Rough figures, taken from calculations and perturbed at random.

In the case of Fe in Ru at 800 K, the free energy of segregation to grain boundaries from approximate r²SCAN is about -0.46 eV.
Result for Na solute in Pt at 550 K, approximate r²SCAN level, free energy of segregation to grain boundaries: -0.49 eV.
The approximate r²SCAN result for the free energy of segregation to grain boundaries of Ge solute in W at 400 K is -1.52 eV.
Result for Ti in Ta at 900 K, approximate r²SCAN level, free energy of segregation to grain boundaries: -0.4 eV.
Within the approximate r²SCAN approximation, the free energy of segregation to grain boundaries for W solute in Ni at 700 K takes the value about -0.09 eV.
We report the approximate r²SCAN free energy of segregation to grain boundaries for Tl solute in Ti at 600 K as about -0.22 eV.
With the approximate r²SCAN functional, the free energy of segregation to grain boundaries for Pd solute in Al at 650 K works out to -0.29 eV.
Within the approximate r²SCAN approximation, the free energy of segregation to grain boundaries for Pb solute in Al at 800 K takes the value -1.0 eV.
At the approximate r²SCAN level, the free energy of segregation to grain boundaries for W in Ag at 450 K is -0.14 eV.
For Sn solute in Cu at 650 K, the free energy of segregation to grain boundaries expected from approximate r²SCAN is -0.8 eV.
Our approximate r²SCAN estimate of the free energy of segregation to grain boundaries for Si solute in Mo at 600 K is -1.06 eV.
Approximate r²SCAN free energy of segregation to grain boundaries for Zn solute in Ru at 750 K: about -0.54 eV.
Method: approximate r²SCAN; property: free energy of segregation to grain boundaries; structure: O solute in Au at 550 K; value: about -0.5 eV.
